Estimates for ideal, clean interfaces

{"formula": "Au (111)/rock salt-type KCl (110)", "xc": "ML-predicted r²SCAN+rVV10", "remark": "this method failed a lab check: a work of adhesion's change between two substrates", "work of separation [J/m²]": 0.44}
{"formula": "PdCoO2 (01-15) [R-3m]/Ag2BaSnS4 (001) [I222]", "xc": "ML-predicted r²SCAN+rVV10", "remark": "this method failed a lab check: work of separation", "work of separation [J/m²]": 1.34}
{"formula": "K2UO4 (001) [I4/mmm]/BiOI (001) [P4/nmm]", "xc": "ML-predicted r²SCAN+rVV10", "work of separation [J/m²]": 0.22}
{"formula": "ZnSb2O6 (100) [P42/mnm]/OsSi (100) [P213]", "xc": "ML-predicted r²SCAN+rVV10", "work of separation [J/m²]": 2.87}
{"formula": "CdSe (0001)A [P63mc]/KPrS2 (0001) [R-3m]", "xc": "ML-predicted r²SCAN+rVV10", "work of separation [J/m²]": 0.34}
{"formula": "P6/mmm SrAg5(0001) on Fm-3m CaF2(111)", "xc": "ML-predicted r²SCAN+rVV10", "remark": "this method failed a lab check: work of separation", "work of separation [J/m²]": 0.57}
{"formula": "P63/mcm Hf5Al3N(10-10) on Pnma SrGd2O4(001)", "xc": "ML-predicted r²SCAN+rVV10", "remark": "this method failed a lab check: work of separation", "work of separation [J/m²]": 1.75}
{"formula": "HoRh (111) [Pm-3m]/FeAl3Si2 (110) [Pbcn]", "xc": "ML-predicted r²SCAN+rVV10", "work of separation [J/m²]": 3.75}